Predictions of a model fitted to DFT for possibly hypothetical materials (not simulated directly)

formula; method; dens. [g/cc]
amorphous Sb10As8Se57Te25; an ML model of a learned potential; 4.94
amorphous Si64Mg19Pd17 oxynitride with 20% N; an ML model of a learned potential; 2.89